{"compound": "LaCu3Au2", "space_group": "P6/mmm", "method": "ML-r2SCAN meta-GGA", "longitudinal wave speed cL [km/s]": 3.8}
{"compound": "La2NTeF", "space_group": "I-4m2", "method": "ML-r²SCAN+rVV10", "effective mass of electrons in the (001) plane [m₀]": 0.7}
{"compound": "tetragonal Al3FeNi9RuSi2Zr", "space_group": "P42/nnm", "method": "ML-r2SCAN meta-GGA", "shear-wave speed cs [km/s]": 3.2}
{"compound": "Pb2YPuS4", "space_group": "Cc", "method": "ML-HSE06 hybrid DFT", "estimated direct gap Eg^dir [eV]": 2.2}
{"compound": "AgScSe2(10-10)/CsBr(110) interface", "method": "ML-r²SCAN+rVV10", "minimum interfacial distance [Å]": 2.7}
{"compound": "LaZnAg2Au4", "space_group": "R-3m", "method": "ML-r2SCAN meta-GGA", "imaginary relative permittivity (2nk) at 633 nm": 18}
{"compound": "melt-quenched amorphous B–Zn–Bi–O (24 at.% B, 14.6 at.% Zn, 4.3 at.% Bi and 57.1 at.% O)", "method": "ML-r²SCAN with HSE06's shift", "remark": "a learned potential made the glass; this method failed a lab check", "n(633 nm)": 1.79}
{"compound": "monoclinic GeMgO4Zn", "space_group": "P21/m", "method": "ML-r2SCAN meta-GGA", "vibrational free energy at 100 K [meV/atom]": 70}
{"compound": "hexagonal BaH9Re", "space_group": "P63/mmc", "method": "ML-r2SCAN meta-GGA", "refractive index n": 1.9}
{"compound": "orthorhombic B2CaH8", "space_group": "C222", "method": "ML-r2SCAN meta-GGA", "electronic polarizability [Å³ per formula unit]": 9}
{"compound": "monoclinic In5Mg5Mn2", "space_group": "C2/m", "method": "ML-r2SCAN meta-GGA", "−ε1/ε2 at 633 nm": 0.8}
{"compound": "triclinic C5H6BeNO5", "space_group": "P-1", "method": "ML-r²SCAN+rVV10 shifted to the HSE06 gap", "ideal PCE at 0.5 μm absorber thickness (direct transitions only) [%]": 0}
{"compound": "tetragonal InP2Sr", "space_group": "P4/nmm", "method": "ML-r²SCAN+rVV10", "colour parameter L*": 61}
{"compound": "Zn6H4N2Te7U", "space_group": "C2", "method": "ML-HSE06 hybrid DFT", "estimated direct band gap with SOC [eV]": 1.6}
{"compound": "cubic AuH6K2Rb", "space_group": "Fm-3m", "method": "ML-HSE06 hybrid DFT", "estimated direct band gap with SOC [eV]": 3.5}
{"compound": "orthorhombic CaMgH12C9", "space_group": "Pnma", "method": "ML-r2SCAN meta-GGA", "mean LO phonon frequency ωLO [meV]": 35}